Rough figures, taken from calculations and perturbed at random.

In the approximate r2SCAN+rVV10 description of SrTe(100)/LuVO4(110), the work of separation is about 0.3 J/m2.
Here the complex binding energy (positive = bound) for (Y_Al–Zr_Al)[+] formed from Y_Al[0] + Zr_Al[+] for the (Y_Al + Zr_Al) complex in aluminum nitride is given by approximate PBE0 as about 0.60 eV.
The metastable charge-state transition level (-/2-) referenced to the VBM for N on Se's site next to N on Se's site in zinc-blende ZnSe (F-43m), according to approximate HSE, is 0.5 eV.
[approximate HSE06 with spin–orbit coupling] The segregation energy relative to the bulk for the a-Ti0.33(Si,Ge)0.67/Si0.5Ge0.5 junction (sample 3) with one Ge atom of the amorphous film (site 3, next to 4 Ti and 2 Si) replaced by As is about -1.1 eV.
In approximate r²SCAN, the interface segregation energy E_seg with respect to bulk Ge associated with Sb in place of Ge or Si at the interface of Ge on Si0.25Ge0.75(001) (0.79×10¹⁴ per cm²) (remark: the alloy is an ordered stand-in) is 0.01 eV.
With exchange and correlation described by approximate r2SCAN (VASP, on a learned potential's structure, mesh ang: 32), the segregation energy per defect for a Σ5(310) grain boundary in Cu with P in hole 1 is about -0.51 eV.
In approximate HSE, the complex binding energy (positive = bound) for neutral pair from neutral constituents associated with the (C_Ga + In_Ga) complex in gallium(III) nitride is about -0.15 eV.
The value we adopt for the approximate r²SCAN 3D migration energy barrier Em of Ta migration by the interstitial mechanism in CdTe (F-43m, zinc-blende, charge +2, unpaired electrons: 3) (remark: The search reached its limit of time before it had tried every likely hop, so a lower path is likelier than usual; If the spin changes on the way, to 1 unpaired electrons, the barrier in r2SCAN could be as low as 0.87 eV) is about 0.93 eV.
Turning to Ga_Si at the a-Ti0.50Si0.50/Si contact (plane 5, site 3, 4 Si neighbours, wide sample 3), the approximate HSE06 (VASP, unrelaxed) segregation energy relative to the bulk amounts to -0.71 eV.
Our approximate r2SCAN+rVV10 with HSE06 band edges estimate of the barrier height for holes going from the film to the substrate for Cu3NbSe4(110) on AlInP2(112) [zincblende (110)] is about -0.2 eV.
In the approximate HSE description of the (As_Si + C_i) complex in silicon, the complex binding energy (positive = bound) for EF = Ev + Eg/2 is 0.06 eV.
Method: approximate r2SCAN (VASP, relaxed); property: electron Schottky barrier shift ΔφBn; structure: the Sn-doped a-Ti0.50Si0.50/Si contact (sample 1, dopant on Si site 1 in plane 5, with 4 Si neighbors); value: about 0.08 eV.
The approximate HSE number for the complex binding energy (positive = bound) for neutral pair from neutral constituents of interstitial H next to interstitial H in zinc-blende GaP (F-43m) is about 3.1 eV.
